formula, space group, case, method, remark, result
MgTe, P63/mmc, "Li on Mg's site, in the growth that favours it most", ML-r²SCAN+rVV10 with HSE06 band edges, further charges may be stable, defect formation energy at mid-gap 0.03 eV
NaCdInSe3 (sodium cadmium indium selenide), "P21/c, no. 14", temperature: 300, ML-DFT-r2SCAN, -, "isotope-pure κph at room temperature, averaged over directions (BTE, r2SCAN) 0.67 W/(m·K)"
calcium stannate, "Pm-3m, no. 221", "Sr substitutional on Ca, at the chemical potential limit most favorable to the defect", ML-r²SCAN with HSE06 band edges, further charges may be stable, defect formation energy at mid-gap 0.04 eV
iron germanium sulfide, "Pnma, no. 62", -, ML-DFT-r2SCAN, -, low-frequency dielectric constant 13.1
La6CoAgO12 (lanthanum cobalt silver oxide), "I4/mmm, no. 139", -, ML-DFT-HSE06, without LO-TO splitting, highest Γ-point phonon frequency 631 cm^-1
SrMg30CdO32 (strontium magnesium cadmium oxide), "P4/mmm, no. 123", -, ML-DFT-r2SCAN, -, hole eff. mass 2.17 m0
Fr2NaYbF6 (francium sodium ytterbium fluoride), "Fm-3m, no. 225", "Fr vacancy, at the chemical potential limit most favorable to the defect", ML-r²SCAN with HSE06 band edges, further charges may be stable, defect formation energy at mid-gap 0.29 eV
(103)-oriented Ba2SeF2 surface, "I4/mmm, no. 139", -, ML-r²SCAN+rVV10, -, ionization potential (IP) 3.63 eV
Pd3P/3C-SiC(110) contact, -, -, ML-r²SCAN with HSE06 band edges, this method failed a lab check, n-SBH 0.57 eV
In2AgSnH4WO10, "P-1, no. 2", -, ML-r²SCAN+rVV10, -, hole eff. mass 10.5 m0
(110)-oriented CdHfSiO5 surface, "C2/c, no. 15", from the bulk band edges, ML-DFT-HSE06, -, ionization potential (IP) 8.18 eV
amorphous Pb45As16Se29S10, -, -, ML-DFT-r2SCAN, a learned potential made the glass, static dielectric constant 27.7
Hf5Si3 on CdTe(110), -, -, ML-r²SCAN with HSE06 band edges, this method failed a lab check, n-SBH -0.05 eV
Ni7Te8PbO24, "P63, no. 173", -, ML-r²SCAN+U, -, modulus of elasticity in shear 34.9 GPa
Rh7GaAs2 (rhodium gallium arsenide), "P-6m2, no. 187", -, ML-DFT-r2SCAN, -, plasma energy 3.54 eV
amorphous Ge14Si13Sb8Se65, -, -, ML-r²SCAN with HSE06's shift, a learned potential made the glass; this method failed a lab check, estimated E_Tauc 1.80 eV
Cd3Te2S, "P3m1, no. 156", Na substitutional on Cd, "an ML model of the study of a defect (r²SCAN+rVV10, against HSE06's band edges)", further charges may be stable, "defect formation energy for a midgap Fermi level, minimized over the allowed atomic chemical potentials 0.58 eV"
anti-bixbyite magnesium nitride, -, Al substitutional on Mg, ML-DFT-HSE06, further charges may be stable, (0/+) defect level above the top of the valence band 2.71 eV
LiI(110) covered by As2Te3(100), -, -, ML-r²SCAN+rVV10 with HSE06 band edges, -, band offset VBM(As2Te3) − VBM(LiI) 1.21 eV
amorphous 59.6ZnO-28.1ZrO2-12.4In2O3 (mol%), -, -, ML-r²SCAN+rVV10, a learned potential made the glass, density ρ 5.86 g/cc
Tl5Al3Ge3O18, "P-1, no. 2", -, ML-DFT-HSE06, -, enthalpy of formation -1.55 eV per atom
calcium silicon nitride, "P21/c, no. 14", "Ca vacancy, at the chemical potential limit most favorable to the defect", ML-r²SCAN with HSE06 band edges, further charges may be stable, defect formation energy at mid-gap 1.17 eV
CuCoO(TaO4), "Pnma, no. 62", -, ML-DFT-HSE06, -, estimated band gap 3.00 eV
Cs2LiPuF8 (cesium lithium plutonium fluoride), "Pca21, no. 29", -, ML-DFT-r2SCAN, -, enthalpy of formation -3.31 eV per atom